Surrogate-model predictions

1. AuZn(110) (Pm-3m)/Zn2SnO4(100) (Imma) [spinel (110)]: ML-predicted r²SCAN+rVV10 (remark: this method failed a lab check: work of separation) interfacial work of separation 1.64 J/m2
2. Zr5Al3C(10-10) (P63/mcm)/BaSrTi2O6(110) (I4mm) [perovskite (100)]: ML-predicted r²SCAN+rVV10 (remark: this method failed a lab check: work of separation) interfacial work of separation 2.29 J/m2